Machine-learning estimates, not calculations

formula, symmetry, system, method, remark, result
antiferrodistortive SrTiO3, -, (Al_{Sr} + C_{i}) complex, estimated HSE06, shallow levels aren't counted, (2+/3+) defect level below the bottom of the conduction band 0.86 eV
beta-Ga2O3, -, (Cl_{O} + Mo_{Ga}) complex, ML-HSE06, shallow levels aren't counted, (+/2+) defect level below the bottom of the conduction band 1.61 eV
InGaZnO4, P2/m, "Ti on Zn's site next to interstitial Ga, an ordered alloy", ML-HSE06, shallow levels aren't counted, (3+/5+) defect level below the bottom of the conduction band 0.98 eV
anatase TiO2, -, (Si_{Ti} + C_{i}) complex, surrogate HSE06, shallow levels aren't counted, (+/2+) defect level below the bottom of the conduction band 0.13 eV
ZnTe, F-43m, F on Te's site next to a vacancy of Zn, ML-estimated HSE06, shallow levels aren't counted, (−/0) defect level below the bottom of the conduction band 2.04 eV
wurtzite GaN, P63mc, (C_{Ga} + Ca_{Ga}) complex, ML-HSE06, shallow levels aren't counted, (0/+) defect level below the bottom of the conduction band 2.37 eV
cubic GaAs, -, (Hf_{Ga} + Zr_{Ga}) complex, ML-HSE06, shallow levels aren't counted, (0/2+) defect level below the bottom of the conduction band 0.08 eV
diamond cubic Si, Fd-3m, interstitial Fe next to interstitial H, estimated HSE06, shallow levels aren't counted, (0/+) defect level below the bottom of the conduction band 1.09 eV
HfO2, Pca21, S on O's site next to Sc on Hf's site, estimated HSE06, shallow levels aren't counted, (3+/5+) defect level below the bottom of the conduction band 4.9 eV
Ge-I, -, (Ag_{Ge} + Te_{Ge}) complex, estimated HSE06, shallow levels aren't counted, (0/+) defect level below the bottom of the conduction band 0.63 eV
alpha-Al2O3, R-3c, (Nb_{Al} + Ta_{Al}) complex, ML-HSE06, shallow levels aren't counted, (2+/3+) defect level below the bottom of the conduction band 4.48 eV
h-BN, P63/mmc, C on N's site next to Si on B's site, ML-predicted HSE06, shallow levels aren't counted, (−/0) defect level below the bottom of the conduction band 0.62 eV